Compound & Space group & System & Functional & Remark & Result \\
\hline
orthorhombic NaAl(CO$_3$)(OH)$_2$ (sodium aluminum carbonate hydroxide) & #74 & interstitial Br atom, in the growth that favours it most & ML-r²SCAN with HSE06 band edges & further charges may be stable & formation energy with the Fermi level at midgap 3.47 eV \\
orthorhombic MgV$_3$Fe$_2$Co$_3$O$_{15}$ & #62 & substitutional Cs impurity at the Fe site & an ML model of the study of a defect (r²SCAN, against HSE06's band edges, with one trapped carrier's self-interaction removed) & further charges may be stable & energy of formation of the defect with the Fermi energy at the gap centre, in the growth limit that favours it 4.03 eV \\
tetragonal Cd$_3$BeSe$_4$ & #121 & interstitial Na atom & an ML model of the study of a defect (r²SCAN, against HSE06's band edges) & further charges may be stable & energy of formation of the defect with the Fermi energy at the gap centre, in the growth limit that favours it 0.44 eV \\
monoclinic Ra$_3$Ge$_4$P$_6$ & #11 & Ge interstitial, in the growth that favours it most & ML-r²SCAN with HSE06 band edges & further charges may be stable & formation energy with the Fermi level at midgap 1.77 eV \\
monoclinic CdSiAsP & #9 & substitutional Ta impurity at the Si site, in the growth that favours it most & ML-r²SCAN with HSE06 band edges & further charges may be stable & formation energy with the Fermi level at midgap 2.46 eV \\
orthorhombic C$_{26}$H$_{40}$O$_2$ & #20 & substitutional N impurity at the C site, in the growth that favours it most & ML-r²SCAN with HSE06 band edges & further charges may be stable & formation energy with the Fermi level at midgap 1.99 eV \\
monoclinic ZnP$_2$O$_6$ (zinc metaphosphate) & #15 & interstitial H atom, in the growth that favours it most & ML-r²SCAN with HSE06 band edges & further charges may be stable & formation energy with the Fermi level at midgap 1.17 eV \\
orthorhombic Cd$_2$ZnSe$_3$ & #44 & substitutional Ag impurity at the Cd site, in the growth that favours it most & ML-r²SCAN+rVV10 with HSE06 band edges & further charges may be stable & formation energy with the Fermi level at midgap 0.51 eV \\